Estimates for ideal, clean interfaces

Calculations on hexagonal GaN(11-20) covered by cubic YIr2(100) with ML-r2SCAN+rVV10 (remark: this method failed a lab check: work of separation) yield a work of separation of 2.6 J/m².
With ML-r2SCAN+rVV10, we obtain for cubic YH2(111) covered by hexagonal Co(0001) a work of separation of 2.4 J/m².
Calculations on cubic LiZn(100) covered by cubic LaS(100) with ML-r2SCAN+rVV10 yield a work of separation of 1.2 J/m².
Calculations on R-3m NaTmS2(10-14) on Pnma NaMgF3(101) with ML-r2SCAN+rVV10 yield a work of separation of 1 J/m².